A machine-learned model estimated all of the following values to approximate the stated functional; they are not calculations or measurements. Some random noise has been added.

In the surrogate r2SCAN description of TiN(001) on TaN-terminated Ta₂N(11-21) with 0.29 ML of O between them (remark: not checked against measurements), the relaxed separation work (lower of the values for leaving the impurity on the film or on the substrate) is about 1.1 J m-2.
Going by surrogate HSE06, the pairing energy (neutral pair from neutral constituents, positive if bound) for Ni_i-Sr_In in zinc blende InP should be 1.4 eV.
Modelling interstitial Sc at the Pd (fcc)/Si(111) interface (remark: an idealized interface) with surrogate r2SCAN, one finds that the energy of segregation (dopant at the optimal interface site minus dopant in the semiconductor) is -2.4 eV.
In this work, the binding energy (positive if they attract) (between neutral defects) for the vacancy-arsenic pair (V_{Ge}–As_{Ge}) in zinc blende Si0.5Ge0.5 (alloy with ordered site occupancy) at the surrogate HSE06 level is 1.85 eV.
Method: surrogate HSE06; property: defect-defect binding energy; structure: the nearest-neighbour pair of the Na adatom and the Bi_Se substitutional defect in ML WSe₂ (remark: all defects neutral); value: about 1.5 eV.
The surrogate HSE06 value of the binding energy (positive if they attract) (between neutral defects) for a substitutional Ga impurity neighboring a substitutional Ti impurity in diamond cubic Si (Fd-3m, #227) is 0.44 eV.
